Estimates, from a fitted model

Columns: ML-estimated energy gap [eV]; ML-estimated incompressibility [GPa]; ML-estimated highest optical mode frequency [cm⁻¹]; ML-estimated Debye temperature [K]
Bi13S17I3 = 1.13 31.4 283 170
BaZr(TiO3)3 = 3.38 131 857 500
Ba6Cu7F26 (Immm) = 3.42 55 545 300
Ga1.4Tl0.6Se3 = 2.04 32.7 286 200
Cs3SnCl5 = 3.81 12.5 196 130
Na2La2P2S9 = 3.39 36.3 554 270
ZnAg6C2O7 = 2.38 68 1393 220
LiCdBr3 = 4.36 22.7 262 160
Zn0.95Cd0.05SiAs2 = 1.85 76 408 340
NaSrO2 (C2/m) = 3.72 70 554 420
K2SnCCl9 = 3.88 9.6 825 150
Ge0.33Sn0.67S (Pnma) = 1.28 38.2 311 230
Sr2.99Ba0.01N0.92O0.06Sb = 1.15 51 287 290
Cr6In32S21 = 0.82 41.5 309 200
KTa2S3Te4Ga = 0.92 25.4 395 160
Ba3Lu2B4O12 (Pna21) = 5.73 89 1295 340
Ba2.4Sr0.6Sc2Cu2S2O5 = 2.96 91 597 350
CeI2Br2O8 (Imma) = 2.41 29.1 805 210
ZnS0.95Te0.05 = 3.39 76 320 330
NdMg3ScSn3O12 = 4.49 159 737 530
MgCu2HgSe3S = 1.00 61 347 210
Hf0.92Fe0.08O2 = 4.12 203 785 460
Fe(NCO)2 = 3.38 42.3 2237 350
CuAsS2 = 1.63 51 374 300